Learned estimates of DFT results for materials that may not exist (not first-principles results):

Ru in dilute solid solution in Al was studied in ML-r2SCAN, where its heat of solution with respect to the pure elemental solute equals -1.84 eV.
Within ML-r2SCAN with HSE06 band edges, promethium replacing gallium (Pm<sub>Ga</sub>) in orthorhombic Ga<sub>5</sub>Sb<sub>3</sub>S<sub>3</sub> (Pmm2, orthorhombic) (under the most favorable growth conditions for the defect) (remark: further charges may be stable) is found to have a defect formation energy with E<sub>F</sub> halfway between the VBM and CBM of 1.61 eV.
Within ML-r2SCAN+U, a (100) slab of monoclinic Ba<sub>2</sub>Sr(BO<sub>3</sub>)<sub>2</sub> (C2/m, monoclinic) (from the bulk band edges) is found to have an ionization potential of 4.91 eV.
Within ML-r2SCAN, a (103) slab of orthorhombic AuPtSi<sub>2</sub> (Immm, orthorhombic) is found to have a work function of 4.85 eV.
cubic KSr<sub>3</sub>Nb<sub>4</sub>O<sub>12</sub> (Im-3m, cubic) was studied in ML-HSE06, where its estimated energy gap equals 0.00 eV.
TiFe on Si(111), with segregated Se was studied in ML-r2SCAN, where its γ<sub>int</sub> equals 0.39 J/m2.
Within ML-r2SCAN, orthorhombic BeZn<sub>7</sub>Si<sub>2</sub>Ir<sub>7</sub> (Pnma, orthorhombic) is found to have an electron-phonon resistivity at 300 K of 13.8 uOhm cm.
Within ML-r2SCAN with hybrid band edges, GaN with an a-Ti<sub>0.9</sub>Ho<sub>0.1</sub>O<sub>1.95</sub> overlayer (remark: a learned potential made the glass; this method failed a lab check; 4f levels left out) is found to have an E<sub>c</sub>(Ti<sub>0.9</sub>Ho<sub>0.1</sub>O<sub>1.95</sub>) - E<sub>c</sub>(GaN) of 0.65 eV.
Within ML-r2SCAN+rVV10, Tl2PuSbTe4 (P2/m) is found to have a CBM effective mass of 2.8 m₀.
Within ML-r2SCAN+rVV10, glassy B<sub>25.3</sub>Al<sub>8.6</sub>Te<sub>5.1</sub>O<sub>61</sub> (remark: a learned potential made the glass) is found to have a mass density of 2.74 g cm⁻³.
Within ML-HSE06 + SOC, the ZnTe/Ga<sub>0.875</sub>In<sub>0.125</sub>As heterojunction, pseudomorphic on In<sub>0.625</sub>Ga<sub>0.375</sub>P(001) (remark: this method failed a lab check) is found to have an E<sub>c</sub>(In<sub>0.125</sub>Ga<sub>0.875</sub>As) - E<sub>c</sub>(ZnTe) of -0.96 eV.
The (101) surface of LiNiPtO4 (Imma) (from the bulk band edges) was studied in ML-r2SCAN+U, where its ionization potential equals 4.77 eV.
Within ML-r2SCAN, a (100) slab of tetragonal Tb<sub>7</sub>In<sub>3</sub>O<sub>2</sub> (I4/mmm, tetragonal) is found to have a r2SCAN-calculated hydrogen adsorption energy ΔE_H of -1.12 eV.
monoclinic K<sub>3</sub>Zn<sub>2</sub> (C2/c, monoclinic) was studied in ML-r2SCAN, where its electron-phonon resistivity at 300 K equals 48 uOhm cm.
Within ML-r2SCAN, tetragonal PdAu<sub>5</sub>Si (P4/mmm, tetragonal) is found to have a plasma frequency of 6.70 eV.
Within ML-DD-r2SCANH with spin-orbit coupling, triclinic IrInSi<sub>3</sub>P<sub>4</sub> (P1, triclinic) is found to have an estimated energy gap of 1.76 eV.
Within ML-r2SCAN with HSE06's shift, glassy Si<sub>19.4</sub>Zn<sub>9.5</sub>Al<sub>9.1</sub>O<sub>62</sub> (remark: a learned potential made the glass; this method failed a lab check) is found to have an estimated E<sub>g</sub> (Tauc) of 4.84 eV.
orthorhombic Ca<sub>3</sub>Sn<sub>4</sub>Te<sub>6</sub>Pb<sub>4</sub>Se<sub>7</sub> (Pbcm, orthorhombic) was studied in ML-r2SCAN+rVV10, where its modulus of rigidity equals 22.7 GPa.
Within ML-r2SCAN, glassy Ta<sub>24.7</sub>Al<sub>5.4</sub>O<sub>69.9</sub> (remark: a learned potential made the glass) is found to have a static dielectric constant ε<sub>0</sub> of 15.7.
GaN with an a-PScSe<sub>4</sub> overlayer was studied in ML-r2SCAN with hybrid band edges (remark: a learned potential made the glass; this method failed a lab check), where its E<sub>c</sub>(PScSe<sub>4</sub>) - E<sub>c</sub>(GaN) equals 1.32 eV.
Within ML-r2SCAN, one radium and one zirconium atom with their lattice sites swapped in tetragonal Ra<sub>2</sub>ZrO<sub>4</sub> (I4/mmm, tetragonal) (charge: 0) is found to have an antisite pair formation energy (nearby sites) of 5.42 eV.
Within ML-r2SCAN+rVV10, I4/mmm K2HgO2(110) on Fd-3m Si(110) (remark: this method failed a lab check) is found to have a work of separation (WoS) of 1.82 J/m2.
Within ML-r2SCAN+rVV10, orthorhombic SrAl<sub>2</sub>S<sub>4</sub> (Cccm, orthorhombic) (300 K) is found to have an isotopically pure κ<sub>ph</sub> of 4.7 W m⁻¹ K⁻¹.
a film of GdGaO<sub>3</sub> (110) on rhombohedral InSe (0001) was studied in ML-r2SCAN+rVV10 with HSE06 band edges (remark: 4f levels left out), where its E<sub>v</sub>(GdGaO<sub>3</sub>) - E<sub>v</sub>(InSe) equals -1.81 eV.
glassy W<sub>20.8</sub>Ba<sub>3</sub>Ti<sub>2.2</sub>B<sub>1.7</sub>O<sub>72.3</sub> was studied in ML-r2SCAN+rVV10 (remark: a learned potential made the glass), where its Young's modulus E equals 36.5 GPa.
rhombohedral LaNi<sub>2</sub>CuGa<sub>4</sub> (R-3m, rhombohedral) was studied in ML-r2SCAN, where its plasma frequency equals 4.84 eV.
Within ML-r2SCAN, a neutral gallium vacancy (V<sub>Ga</sub>) in orthorhombic LaNiGa (Pnma, orthorhombic) (Ga-rich growth conditions) is found to have an E<sub>form</sub> of 1.96 eV.
Sc2Pt on InGaP2(001) was studied in ML-r2SCAN, where its γ<sub>int</sub> equals -0.77 J/m2.
amorphous Si23Se67S10 was studied in ML-HSE06 (remark: a learned potential made the glass), where its estimated band gap (tail states excluded) equals 2.74 eV.
Within ML-r2SCAN, tetragonal BaNiAlSi<sub>2</sub> (P4/nmm, tetragonal) is found to have an estimated energy gap of 0.00 eV.
the InP<sub>0.5625</sub>As<sub>0.4375</sub>/Ga<sub>0.875</sub>Al<sub>0.125</sub>Sb heterojunction, pseudomorphic on GaSb(001) was studied in ML-HSE06 + SOC (remark: this method failed a lab check), where its E<sub>v</sub>(InAs<sub>0.4375</sub>P<sub>0.5625</sub>) - E<sub>v</sub>(Al<sub>0.125</sub>Ga<sub>0.875</sub>Sb) equals -0.64 eV.
A fluorine vacancy (V<sub>F</sub>) in monoclinic ScTlF<sub>4</sub> (C2/c, monoclinic) was studied in ML-HSE06 (remark: further charges may be stable), where its acceptor ionization energy (0/-1) equals 4.34 eV.